crystal & functional & remark & result \\
\hline
amorphous MgSiO$_{x}$ (Mg:Si = 54:46) & ML-r2SCAN & a learned potential made the glass & estimated bandgap with tail states 4.23 eV \\
amorphous AlSiSrO$_{x}$ (Al:Si:Sr = 46:40:14) & ML-HSE06 & a learned potential made the glass & estimated bandgap with tail states 5.47 eV \\
amorphous SiScTiO$_{x}$ (Si:Sc:Ti = 67:19:14) & ML-HSE06 & a learned potential made the glass & estimated bandgap with tail states 4.76 eV \\
amorphous Mg41Al39Si20 oxide & ML-HSE06 & a learned potential made the glass & estimated bandgap with tail states 5.07 eV \\
amorphous Ge70Y16Ti7Gd7 oxide & ML-r2SCAN & a learned potential made the glass & estimated bandgap with tail states 3.60 eV \\
amorphous As–Sb (33 at.% As and 67 at.% Sb) & ML-HSE06 & a learned potential made the glass & estimated bandgap without tail states 1.25 eV \\
amorphous Ga–Ge–Sb–S (21 at.% Ga, 20 at.% Ge, 14 at.% Sb and 45 at.% S) & ML-r2SCAN+D3 & a learned potential made the glass & estimated bandgap without tail states 1.58 eV \\
amorphous As–Sb–Te (10 at.% As, 23 at.% Sb and 67 at.% Te) & ML-r2SCAN+D3 & a learned potential made the glass & estimated bandgap without tail states 0.89 eV \\
amorphous GeSrMgTiO$_{x}$ (Ge:Sr:Mg:Ti = 43:27:26:4) & ML-HSE06 & a learned potential made the glass & estimated bandgap with tail states 4.73 eV \\
amorphous Ge–As–Te (24 at.% Ge, 13 at.% As and 63 at.% Te) & ML-r2SCAN+D3 & a learned potential made the glass & estimated bandgap without tail states 0.96 eV \\
amorphous Ge–As–Te–Se (10 at.% Ge, 49 at.% As, 35 at.% Te and 6 at.% Se) & ML-HSE06 & a learned potential made the glass & estimated bandgap without tail states 1.49 eV \\
amorphous Ge–Sb–Se (6 at.% Ge, 45 at.% Sb and 49 at.% Se) & ML-r2SCAN+D3 & a learned potential made the glass & estimated bandgap without tail states 1.27 eV \\